Surrogate-model predictions

With ML-HSE06 hybrid DFT, we obtain for Mn on Al's site next to interstitial C in wurtzite AlN (P63mc) (remark: shallow levels aren't counted) a (2+/+) double donor level above the valence band of 1.16 eV. With surrogate HSE06 hybrid DFT, we obtain for a pair made of Li in an interstitial position and Mn incorporated on the Hf sublattice (Liᵢ–Mn_Hf) in o-HfO₂ (Pca2₁, #29) (remark: shallow levels aren't counted) a (3+/2+) triple donor level above the valence band of 0.52 eV. Calculations on S on O's site next to Te on O's site in α-quartz SiO2 (P3221) with surrogate HSE06 hybrid DFT (remark: shallow levels aren't counted) yield a (+/0) donor level above the valence band of 2.4 eV. With estimated HSE06 hybrid DFT, we obtain for a pair made of Te incorporated on the O sublattice and Si incorporated on the Hf sublattice (TeO–SiHf) in monoclinic ordered Hf₀.₅Zr₀.₅O₂ (Pc, #7) (ordered alloy structure) (remark: shallow levels aren't counted) a (0/-) acceptor level above the valence band of 5.31 eV.